MgAg2Cd (space group Fm-3m) was studied in ML-DFT-PBEsol, where its resistivity at 300 K equals 4.09 μΩ cm.

Within ML-DFT-r2SCAN, the (001) surface of Sc2PtC (space group Cmcm) is found to have a work function of 3.72 eV.

Ca2Ti2Al2Ge2Pd13 (space group C2/m) was studied in ML-DFT-r2SCAN, where its formation energy equals -0.69 eV/atom.

Within ML-r²SCAN+rVV10, melt-quenched amorphous Ge$_{0.34}$B$_{0.08}$S$_{0.58}$ (remark: a learned potential made the glass) is found to have a density of 3.01 g/cm³.

HgMgTe (12.5% Hg)/CdSeTe (31.25% Te) (substrate: CdTe(110)) was studied in ML-HSE06 + SOC (remark: this method failed a lab check), where its hole barrier from the first layer into the second equals -0.22 eV.

Within ML-r²SCAN with HSE06 band edges, PdBi2 on c-BN(001) (remark: this method failed a lab check) is found to have an electron barrier of 2.94 eV.

Within ML-DFT-r2SCAN, BaAgAu$_2$In (space group I-4m2) is found to have a shear modulus of 14.3 GPa.

Within ML-DFT-r2SCAN, the (Ru_In + In_Ru) defect complex in InRu$_3$ (space group P-6m2) (charge: 0) is found to have an energy to exchange two nearby atoms of 0.42 eV.